compound & space group & case & functional & remark & result \\
\hline
F-43m CdTe(110) on a Fm-3m PbSe(100) substrate & - & - & ML-r2SCAN+rVV10 with HSE06 band edges & - & valence offset (film less substrate) -0.44 eV \\
Ba3 Co1 O4 & C2/c, monoclinic & Fe incorporated on the Co sublattice (FeCo), Δμ at the growth limit of lowest defect ΔH_f & ML-r2SCAN with HSE06 band edges & further charges may be stable & formation energy with Fermi level in mid gap 0.41 eV \\
Zn0.8125Mg0.1875S0.125Se0.875/Si0.15625Ge0.84375 interface on Si(001) & - & - & ML-HSE06+SOC & this method failed a lab check & hole barrier from the first layer into the second -1.61 eV \\
Au2 Bi4 Br1 F1 O8 & P-1, triclinic & - & ML-HSE & - & electronic permittivity 5.53 \\
Bi2 Hf5 N4(0001) surface & P-3m1, trigonal & - & ML-r2SCAN+rVV10 & - & surface energy 0.18 J/m2 \\
Ag1 In1 Mg2 Se4 & I-42m, tetragonal & Mg-on-In antisite (MgIn) & ML-r2SCAN with HSE06 band edges & further charges may be stable & transition level above valence band (0/-1) 0.43 eV \\
Co1 Pd4 Pt3 & C2/m, monoclinic & - & ML-r²SCAN & - & estimated band gap 0.00 eV \\
Li1 S2 Y1 & Pmmn, orthorhombic & - & ML-r2SCAN+rVV10 & - & hole mass 0.93 m_e \\